Surrogate-model predictions

Crystal, Symmetry, Case, Method, Remark, Result
wurtzite GaN, P63mc, F on N's site next to Re on Ga's site, ML-predicted HSE06, shallow levels aren't counted, ε(+5/+4) above the valence band maximum 0.09 eV
wurtzite ZnO, -, nearest-neighbor pair of a Be atom at an interstitial site and B on the Zn site, surrogate HSE06, shallow levels aren't counted, energy of the +3/+1 transition above the valence band top 2.24 eV
diamond cubic Si, -, Ag on the Si site paired with a Co atom at an interstitial site, estimated HSE06, -, binding energy with pair and constituents neutral 1.4 eV
monoclinic HfO2, P21/c, C_i defect with one Be atom in an interstitial position as its nearest neighbour, ML-HSE06, -, pair binding energy for a Fermi level at the host's own trapped hole's level -1.4 eV